At the ML-r²SCAN+rVV10 with HSE06 band edges level, the phosphorus vacancy in Mg3SbP (P6_3cm) (growth conditions most conducive to defect formation) (remark: further charges may be stable) shows a formation energy with Fermi level in mid gap of 1.4 eV.

At the ML-r²SCAN+rVV10 with HSE06 band edges level, a hydrogen interstitial in Sr2Ge2Se5 (P2_1/c) (growth conditions most conducive to defect formation) (remark: further charges may be stable) shows a formation energy with Fermi level in mid gap of 1.4 eV.

According to ML-r²SCAN with HSE06 band edges, the oxygen vacancy in Ba2(BO3)Cl (P-3m1) (growth conditions most conducive to defect formation) (remark: further charges may be stable) has a formation energy with Fermi level in mid gap of 0.8 eV.

At the ML-r²SCAN with HSE06 band edges level, a lanthanum substitutional on strontium in ordered Sr0.8Ca0.2O (I4/m) (growth conditions most conducive to defect formation) (remark: further charges may be stable) shows a formation energy with Fermi level in mid gap of -1.7 eV.

At the ML-r²SCAN+rVV10 with HSE06 band edges level, a lithium substitutional on zinc in Sr2ZnBiP (P2_1/m) (growth conditions most conducive to defect formation) (remark: further charges may be stable) shows a formation energy with Fermi level in mid gap of 0.4 eV.

According to ML-r²SCAN+rVV10 with HSE06 band edges, F on Te's site in HgCdTe2 (P3m1) (in the growth that favours it most) (remark: further charges may be stable) has a formation energy with Fermi level in mid gap of 1.1 eV.

According to ML-r²SCAN with HSE06 band edges, a bromine substitutional on selenium in Bi3PSe7 (P-1) (growth conditions most conducive to defect formation) (remark: further charges may be stable) has a formation energy with Fermi level in mid gap of 0.5 eV.

At the ML model of the study of a defect (r²SCAN+rVV10, against HSE06's band edges) level, a zinc interstitial in PdSiSe3 (C2/m) (remark: further charges may be stable) shows a defect's formation energy in mid-gap, under the growth that favours it of 1.8 eV.

At the ML model of the study of a defect (r²SCAN, against HSE06's band edges, with one trapped carrier's self-interaction removed) level, a silicon substitutional on gallium in ordered Ga0.125Al0.875N (Cm) (remark: further charges may be stable) shows a defect's formation energy in mid-gap, under the growth that favours it of -0.3 eV.

At the ML-r²SCAN with HSE06 band edges level, a selenium substitutional on oxygen in InVO4 (P2/c) (growth conditions most conducive to defect formation) (remark: further charges may be stable) shows a formation energy with Fermi level in mid gap of 2.1 eV.

According to ML-r²SCAN with HSE06 band edges, an aluminum substitutional on tin in Hf3SnO8 (P2) (growth conditions most conducive to defect formation) (remark: further charges may be stable) has a formation energy with Fermi level in mid gap of 0.7 eV.

At the ML-r²SCAN with HSE06 band edges level, a hafnium substitutional on oxygen in Bi6ZnO7(PO4)2 (C2) (growth conditions most conducive to defect formation) (remark: further charges may be stable) shows a formation energy with Fermi level in mid gap of 3.7 eV.

At the ML-r²SCAN with HSE06 band edges level, a calcium substitutional on germanium in Cs2GeO3 (Cmc2_1) (growth conditions most conducive to defect formation) (remark: further charges may be stable) shows a formation energy with Fermi level in mid gap of 2.1 eV.

At the ML-r²SCAN with HSE06 band edges level, a lithium substitutional on calcium in Ca5Ge2N6 (C2/m) (growth conditions most conducive to defect formation) (remark: further charges may be stable) shows a formation energy with Fermi level in mid gap of 0.6 eV.

At the ML-r²SCAN with HSE06 band edges level, a magnesium substitutional on indium in Y3InO6 (R-3) (growth conditions most conducive to defect formation) (remark: further charges may be stable) shows a formation energy with Fermi level in mid gap of 0.0 eV.

According to ML-r²SCAN with HSE06 band edges, Na on Ba's site in Ba2Zr7O16 (R-3) (in the growth that favours it most) (remark: further charges may be stable) has a formation energy with Fermi level in mid gap of -0.5 eV.